Formula & Space group & Theory & Remark & Result \\
\hline
potassium phosphinate & C2/c & ML-r²SCAN & without LO-TO splitting & highest-frequency Γ mode without LO–TO splitting 2355 cm^-1 \\
glassy La$_{2}$O$_{3}$–TiO$_{2}$ (83.5 mol% La$_{2}$O$_{3}$, 16.5 mol% TiO$_{2}$) & - & ML-r²SCAN & a learned potential made the glass & static relative permittivity 26.3 \\
Rb$_{2}$HfSe$_{3}$ & C2/m & ML-r2SCAN+rVV10 & - & shear modulus G 19.3 GPa \\
amorphous ZrO$_{2}$–CoPd interface & - & ML-r²SCAN & a learned potential made the glass & unrelaxed W$_{sep}$ 1.35 J m-2 \\
Fm-3m TmN(100) on P63mc AlN(10-10) & - & ML-r2SCAN+rVV10 with HSE06 band edges & 4f levels left out & VBO (TmN − AlN) 1.60 eV \\
Ta3Al9Ga2B2 & P-3 & ML-r²SCAN & - & plasma frequency ω$_{p}$ 3.90 eV \\
TlCa7YCu7F32 & P-1 & ML-r2SCAN+U & - & effective mass of a hole (m*$_{h}$) 23.0 m_e \\
junction between InGaAs (68.75% In) and InAlP (81.25% In) on a (001) InAs substrate & - & ML-HSE06 + SOC & this method failed a lab check & CBO (In$_{0.8125}$Al$_{0.1875}$P − In$_{0.6875}$Ga$_{0.3125}$As) 0.68 eV \\
Rb$_{2}$NaGdAlF$_{9}$ & P$\bar{1}$ & ML-r²SCAN & - & effective mass of a hole (m*$_{h}$) 36 m_e \\
InSBr homobilayer & - & ML-r2SCAN+rVV10 & this method failed a lab check & work of adhesion (W$_{ad}$) 0.204 J m-2 \\
glassy Ge$_{19}$Te$_{54}$Se$_{27}$ (at.%) & - & ML-r2SCAN with HSE06's shift & a learned potential made the glass; this method failed a lab check & predicted optical gap E$_{opt}$ from Tauc extrapolation 0.85 eV \\
Ti3C2 & R-3 & ML-r²SCAN & - & predicted band gap E$_{g}$ 0.00 eV \\
In$_{3}$Nb$_{2}$O$_{4}$ & R$\bar{3}$m & ML-r2SCAN+rVV10 & - & predicted band gap E$_{g}$ 0.00 eV \\
junction between AlSb and InP on a (001) GaSb substrate & - & ML-HSE06 + SOC & this method failed a lab check & VBO (AlSb − InP) 0.44 eV \\
calcium heptafluorotantalate & P4/mnc & ML-r2SCAN+rVV10 & - & ΔE$_{f}$ -3.77 eV/atom \\
(100)-oriented hafnium(III) nitride surface & Fm$\bar{3}$m & an ML model of the study of adsorption in HSE06+D4 (starting from r2SCAN+rVV10's structures) & - & HCOO adsorption energy (HSE06+D4) -3.25 eV \\